Values estimated by a neural network for materials that may not exist (not first-principles results):

Within ML-r2SCAN+rVV10, amorphous Ta13Si12Sb16Se59 (at.%) (remark: a learned potential made the glass) is found to have a density (d) of 5.13 g/cm³. Within ML-HSE06 with spin–orbit coupling, the GaN/In0.25Al0.6875Ga0.0625N interface, coherently strained to (0001)-oriented GaN (remark: this method failed a lab check) is found to have an Ev(GaN) - Ev(In0.25Al0.6875Ga0.0625N) of 0.15 eV. Within ML-r2SCAN meta-GGA, amorphous Nb46Si42Ta12 oxide (remark: a learned potential made the glass) is found to have a formation energy of -2.80 eV per atom. ZrNi2Sn in Fm-3m was studied in ML-r2SCAN meta-GGA (remark: without LO-TO splitting), where its ω_max(Γ) equals 191 cm^-1. Within ML-r2SCAN meta-GGA, the (11-20) surface of Ca4Te3S in R3m is found to have a surface formation energy of 0.37 J m-2. Within ML-r2SCAN+rVV10, F-43m ZnSe(100) on R-3m RbNdS2(10-14), fit 2 (remark: this method failed a lab check) is found to have a work of separation of 0.72 J m-2. Within ML-r2SCAN+rVV10, BaMg2Sb2(0001) on BaS(100) (remark: this method failed a lab check) is found to have a work of separation of 0.70 J m-2. Within ML-r2SCAN+rVV10 with HSE06 band edges, a film of SrTe(100) on LuPO4(110), coincidence cell 2 is found to have an Ev(SrTe) - Ev(LuPO4) of 4.40 eV. Within ML-r2SCAN meta-GGA, trigonal YbMg2FeH8 in P-3m1 is found to have a G of 45.0 GPa. Within ML-HSE06 hybrid DFT, the (100) surface of MgMn3F8 in Pm-3m (from the bulk band edges) is found to have a valence band maximum below the vacuum level of 7.57 eV. A nitrogen dopant on an oxygen site in triclinic Ga3AlO6 in P-1 was studied in ML-HSE06 hybrid DFT (remark: further charges may be stable), where its E(+/0) - E_VBM equals 1.17 eV. Within ML-r2SCAN+rVV10, amorphous Sb52Zn18Se24Te6 (remark: a learned potential made the glass) is found to have a formation energy of -0.13 eV per atom.